ML estimates for materials that may not exist (not first-principles results)

SrHfO$_3$–PbHf$_{0.5}$Zr$_{0.5}$O$_3$ heterointerface on a (001) KTa$_{0.75}$Nb$_{0.25}$O$_3$ substrate by an ML model of a dielectric-dependent hybrid + spin-orbit coupling (remark: this method failed a lab check) -> barrier height for holes going from SrHfO$_3$ to PbZr$_{0.5}$Hf$_{0.5}$O$_3$ -1.15 eV
SrTiO$_3$–BiLu$_{0.75}$Sc$_{0.25}$O$_3$ heterointerface on a (001) La$_{0.5}$Y$_{0.5}$ScO$_3$ substrate by an ML model of a dielectric-dependent hybrid + spin-orbit coupling (remark: this method failed a lab check) -> barrier height for holes going from SrTiO$_3$ to BiSc$_{0.25}$Lu$_{0.75}$O$_3$ -0.68 eV
LaLuO$_3$–PbHf$_{0.5}$Zr$_{0.5}$O$_3$ heterointerface on a (001) Ba$_{0.5}$Pb$_{0.5}$ZrO$_3$ substrate by an ML model of a dielectric-dependent hybrid + spin-orbit coupling (remark: this method failed a lab check) -> barrier height for holes going from LaLuO$_3$ to PbZr$_{0.5}$Hf$_{0.5}$O$_3$ -0.35 eV
β-Ga$_2$O$_3$–β-In$_{0.5}$Al$_{0.5}$GaO$_3$ heterointerface on a ($\bar{2}$01) β-Al$_{0.75}$Ga$_{1.25}$O$_3$ substrate by an ML model of a dielectric-dependent hybrid + spin-orbit coupling (remark: this method failed a lab check) -> barrier height for holes going from β-Ga$_2$O$_3$ to β-Al$_{0.5}$In$_{0.5}$GaO$_3$ -0.46 eV
BiGaO$_3$–Ca$_{0.5}$Ba$_{0.5}$GeO$_3$ heterointerface on a (001) SrTiO$_3$ substrate by an ML model of a dielectric-dependent hybrid + spin-orbit coupling (remark: this method failed a lab check) -> barrier height for holes going from BiGaO$_3$ to Ba$_{0.5}$Ca$_{0.5}$GeO$_3$ 0.98 eV
β-Ga$_{0.75}$Al$_{1.25}$O$_3$–β-Al$_{0.25}$In$_{0.25}$Ga$_{1.5}$O$_3$ heterointerface on a ($\bar{2}$01) β-Al$_{0.25}$In$_{0.25}$Ga$_{1.5}$O$_3$ substrate by an ML model of a dielectric-dependent hybrid + spin-orbit coupling (remark: this method failed a lab check) -> barrier height for holes going from β-Al$_{1.25}$Ga$_{0.75}$O$_3$ to β-Al$_{0.25}$In$_{0.25}$Ga$_{1.5}$O$_3$ -0.33 eV
SrTi$_{0.25}$Sn$_{0.75}$O$_3$–Bi$_{0.5}$Y$_{0.5}$ScO$_3$ heterointerface on a (001) KNb$_{0.5}$Sb$_{0.5}$O$_3$ substrate by an ML model of a dielectric-dependent hybrid + spin-orbit coupling (remark: this method failed a lab check) -> barrier height for holes going from SrSn$_{0.75}$Ti$_{0.25}$O$_3$ to Y$_{0.5}$Bi$_{0.5}$ScO$_3$ -1.35 eV
BaTiO$_3$–KSb$_{0.5}$Nb$_{0.5}$O$_3$ heterointerface on a (001) PrScO$_3$ substrate by an ML model of a dielectric-dependent hybrid + spin-orbit coupling (remark: this method failed a lab check) -> barrier height for holes going from BaTiO$_3$ to KNb$_{0.5}$Sb$_{0.5}$O$_3$ 0.53 eV
CaGeS$_3$–Pb$_{0.5}$Sr$_{0.5}$TiO$_3$ heterointerface on a (001) Ba$_{0.5}$Sr$_{0.5}$ZrO$_3$ substrate by an ML model of a dielectric-dependent hybrid + spin-orbit coupling (remark: this method failed a lab check) -> barrier height for holes going from CaGeS$_3$ to Sr$_{0.5}$Pb$_{0.5}$TiO$_3$ -0.73 eV
β-Al0.5Ga1.5O3/β-Al1.25In0.25Ga0.5O3 on β-Al0.75Ga1.25O3(010) by an ML model of a dielectric-dependent hybrid + spin-orbit coupling (remark: this method failed a lab check) -> barrier height for holes going from β-Al$_{0.5}$Ga$_{1.5}$O$_3$ to β-Al$_{1.25}$In$_{0.25}$Ga$_{0.5}$O$_3$ 0.21 eV
β-Al1.25Ga0.75O3/β-Ga2O3 on β-Al0.75In0.5Ga0.75O3(−201) by an ML model of a dielectric-dependent hybrid + spin-orbit coupling (remark: this method failed a lab check) -> barrier height for holes going from β-Al$_{1.25}$Ga$_{0.75}$O$_3$ to β-Ga$_2$O$_3$ -0.24 eV
β-Al0.75In0.25GaO3/β-Al0.5In0.25Ga1.25O3 on β-AlGaO3(001) by an ML model of a dielectric-dependent hybrid + spin-orbit coupling (remark: this method failed a lab check) -> barrier height for holes going from β-Al$_{0.75}$In$_{0.25}$GaO$_3$ to β-Al$_{0.5}$In$_{0.25}$Ga$_{1.25}$O$_3$ -0.09 eV
β-Al0.5In0.25Ga1.25O3/β-Al1.25In0.25Ga0.5O3 on β-AlIn0.25Ga0.75O3(−201) by an ML model of a dielectric-dependent hybrid + spin-orbit coupling (remark: this method failed a lab check) -> barrier height for holes going from β-Al$_{0.5}$In$_{0.25}$Ga$_{1.25}$O$_3$ to β-Al$_{1.25}$In$_{0.25}$Ga$_{0.5}$O$_3$ 0.28 eV
β-In0.5Ga1.5O3/β-Ga2O3 on β-Al0.75In0.25GaO3(010) by an ML model of a dielectric-dependent hybrid + spin-orbit coupling (remark: this method failed a lab check) -> barrier height for holes going from β-In$_{0.5}$Ga$_{1.5}$O$_3$ to β-Ga$_2$O$_3$ 0.06 eV
YLuO3/YGa0.25Lu0.75O3 on AgTaO3(001) by an ML model of a dielectric-dependent hybrid + spin-orbit coupling (remark: this method failed a lab check) -> barrier height for holes going from YLuO$_3$ to YGa$_{0.25}$Lu$_{0.75}$O$_3$ 0.07 eV
Sr$_{0.5}$Ba$_{0.5}$TiO$_3$–SrSn$_{0.75}$Zr$_{0.25}$O$_3$ heterointerface on a (001) Ba$_{0.5}$Pb$_{0.5}$Sn$_{0.5}$Ti$_{0.5}$O$_3$ substrate by an ML model of a dielectric-dependent hybrid + spin-orbit coupling (remark: this method failed a lab check) -> barrier height for holes going from Ba$_{0.5}$Sr$_{0.5}$TiO$_3$ to SrZr$_{0.25}$Sn$_{0.75}$O$_3$ 0.99 eV